Estimates from a network trained on simulations for materials that may not exist (not first-principles results)

When LuF3 (I-43m) (at 300 K) is calculated with ML-DFT (r2SCAN), the isochoric heat capacity per unit volume is 2.84 MJ/(m³ K).
When TiBaS3 (Cc) (at 300 K) is calculated with ML-DFT (r2SCAN), the isochoric heat capacity per unit volume is 1.59 MJ/(m³ K).
We ran ML-r2SCAN+U on CoOF3 (P41) (at 300 K) and found that its isochoric heat capacity per unit volume is 2.60 MJ/(m³ K).
When perovskite CoHoO3 (at 300 K) is calculated with ML-r2SCAN+U, the isochoric heat capacity per unit volume is 3.05 MJ/(m³ K).
We ran ML-DFT (r2SCAN) on Sn3PbO4 (P-62c) (at 300 K) and found that its isochoric heat capacity per unit volume is 1.89 MJ/(m³ K).
When SBi2Nb2O9 (Cmc21) (at 300 K) is calculated with ML-DFT (r2SCAN), the isochoric heat capacity per unit volume is 2.27 MJ/(m³ K).
We ran ML-r2SCAN+U on Ba4ZnO5 (Immm) (at 300 K) and found that its isochoric heat capacity per unit volume is 2.01 MJ/(m³ K).
When CaPoO3 (R3c) (at 300 K) is calculated with ML-DFT (r2SCAN), the isochoric heat capacity per unit volume is 2.27 MJ/(m³ K).
When ScBa3SbO7 (P1) (at 300 K) is calculated with ML-r2SCAN+U, the isochoric heat capacity per unit volume is 2.18 MJ/(m³ K).
When InGaSb2 (I-42d) (at 300 K) is calculated with ML-r2SCAN+rVV10, the isochoric heat capacity per unit volume is 1.26 MJ/(m³ K).
We ran ML-r2SCAN+rVV10 on Ag2Sb2Pb2Se3S3 (C2/m) (at 300 K) and found that its isochoric heat capacity per unit volume is 1.61 MJ/(m³ K).
We ran ML-r2SCAN+rVV10 on ZrNCl (R-3m) (at 300 K) and found that its isochoric heat capacity per unit volume is 1.92 MJ/(m³ K).
We ran ML-DFT (r2SCAN) on TiLi2Cs2S4 (P-1) (at 300 K) and found that its isochoric heat capacity per unit volume is 1.34 MJ/(m³ K).
When Ba2SrB2O6 (R-3m) (at 300 K) is calculated with ML-DFT (r2SCAN), the isochoric heat capacity per unit volume is 1.99 MJ/(m³ K).
When ZnCaAsF (P4/nmm) (at 300 K) is calculated with ML-DFT (r2SCAN), the isochoric heat capacity per unit volume is 2.22 MJ/(m³ K).
We ran ML-DFT (r2SCAN) on Sn2Nb8Se11O8 (R3) (at 300 K) and found that its isochoric heat capacity per unit volume is 1.76 MJ/(m³ K).